Estimates, from a fitted model

Nominal ML-estimated fundamental band gap of Ag₃Ho₃O₁₂Se₂: 2.79 electron volts